Estimated by a model fitted to DFT

According to ML-r2SCAN+rVV10, F-43m TbNiSb(110)/C2/c Ta2O5(110) has a work of separation of 1.72 J m-2.

According to ML-r2SCAN+rVV10, P42/nmc HfO2(001) on Fm-3m Cs2SnCl6(100) has a work of separation of 0.27 J m-2.

According to ML-r2SCAN+rVV10, the interface between Ce(111) and Ga2O3(11−20) (corundum type) (remark: this method failed a lab check: a work of adhesion's change between two substrates) has a work of separation of 2.75 J m-2.

At the ML-r2SCAN+rVV10 level, Pnma Ca2GeO4(100)/P-3m1 La2O3(0001) shows a work of separation of 0.9 J m-2.

At the ML-r2SCAN+rVV10 level, Pnma Nb2C(100)/Cm InGa3N4(010) [wurtzite (11-20)] (remark: this method failed a lab check: work of separation) shows a work of separation of 3.13 J m-2.

At the ML-r2SCAN+rVV10 level, Cmcm ZrGe2(010)/Pm-3m ThRh3(110) shows a work of separation of 4.1 J m-2.

According to ML-r2SCAN+rVV10, Fd-3m LaRh2(111)/Fm-3m Rh2P(100) has a work of separation of 3.38 J m-2.

According to ML-r2SCAN+rVV10, P4/mmm K2PdCl4(100) on R-3m KLaTe2(0001) has a work of separation of 0.61 J m-2.

According to ML-r2SCAN+rVV10, P-62m Pt2Ge(10-11)/Pmc21 ScAlN2(010) [wurtzite (10-10)] (remark: this method failed a lab check: work of separation) has a work of separation of 2.33 J m-2.

According to ML-r2SCAN+rVV10, Pm-3m PrCd(110)/Cmcm AgCuS(110) (remark: this method failed a lab check: work of separation) has a work of separation of 2.28 J m-2.

According to ML-r2SCAN+rVV10, Pa-3 PtAs2(100)/F-43m AlSb(100) has a work of separation of 1.53 J m-2.

At the ML-r2SCAN+rVV10 level, I4/mcm CoSn2(100)/Fd-3m YIr2(111) shows a work of separation of 2.97 J m-2.